compound, space group, case, theory, remark, result
(010) triclinic Cu6O11 surface, "P-1, triclinic", -, ML-r2SCAN+U, -, specific surface energy 0.37 J/m^2
CsMnSe2, I-42d, "Mn and Se on each other's sites, charge: 0", ML-r2SCAN+rVV10, -, formation energy of a pair of neighbouring anti-site defects 2.87 eV
(100) tetragonal BaSrFe4N4 surface, "I4mm, tetragonal", -, ML-r2SCAN, -, specific surface energy 1.12 J/m^2
LaZn/3C-SiC(001) metal-semiconductor junction, -, -, ML-r2SCAN with HSE06 band edges, this method failed a lab check, Schottky barrier height for electrons 0.44 eV
(010) monoclinic NaErP4O12 surface, "P2_1/c, monoclinic", from the bulk band edges, ML-HSE06, 4f levels left out, ionisation energy 9.77 eV
"a-SiNO (atomic ratio Si:N:O = 46:46:8, mass density 2.454 g cm⁻³)", -, -, ML-r2SCAN+rVV10, a learned potential made the glass, formation energy -1.14 eV per atom
triclinic Mg3Zn3CuMo2O13, "P1, triclinic", -, ML-G0W0 with spin-orbit coupling, -, predicted VBM–CBM gap 2.69 eV
(103) tetragonal Mo5Cu surface, "P4/mmm, tetragonal", -, ML-r2SCAN, -, work function Φ 4.52 eV